Properties predicted by machine learning for real and hypothetical materials (not calculations)

ML-r2SCAN run on Ni₂MnS₆ (No. 12) finished: α_V/3 at room temperature = 11.1 ppm/°C
ML-r2SCAN+rVV10 run on amorphous SiN:H (46 at.% Si, 19 at.% N and 35 at.% H, density 2.215 g/cm³) (remark: a learned potential made the glass) finished: formation energy E_f = -0.24 eV/atom
ML-r2SCAN run on Hf₅TaPt₆Ag₄Sb₂ (No. 5), neutral V_Ag defect, at the Ag-rich extreme finished: E_form = 0.83 eV
ML-HSE06 run on AlAsS (3 1 1) surface (No. 198), from the bulk band edges finished: ionisation energy = 6.04 eV
ML-HSE06 on a learned potential's paths run on K2B2Se3O10 (Pnma), B migration by the vacancy mechanism, charge: 2, path: the easiest finished: migration energy = 1.48 eV
ML-r2SCAN on a learned potential's paths run on CaFe2O4-type BaGd₂O₄, V_Ba migration, ion charge: 2, path: the easiest finished: migration energy = 0.75 eV
ML-r2SCAN+rVV10 run on cubic Na₂O(110) on top of rhombohedral RhF₃(0001) (remark: this method failed a lab check) finished: interface separation energy = 2.71 J/m²
ML-r2SCAN+rVV10 run on amorphous GeTeSe (atomic ratio Ge:Te:Se = 36:51:13) (remark: a learned potential made the glass) finished: elastic modulus = 22.3 GPa
ML-r2SCAN+rVV10 with HSE06 band edges run on orthorhombic Y₃Ge₄(001)/orthorhombic LaLuO₃(100) Schottky contact (remark: this method failed a lab check) finished: n-type SBH = 2.59 eV
ML-r2SCAN+rVV10 run on amorphous SbTeS (atomic ratio Sb:Te:S = 26:28:46) (remark: a learned potential made the glass) finished: formation energy E_f = -0.06 eV/atom
ML-r2SCAN with hybrid band edges run on a-Sc₀.₇Ga₀.₃O₁.₅/Ga₂AsP stack (remark: a learned potential made the glass; this method failed a lab check) finished: ΔE_c (insulator relative to the semiconductor) = 1.21 eV
ML-r2SCAN run on interface between ScSi and Ga₂AsP(110) finished: interface energy = -0.21 J/m²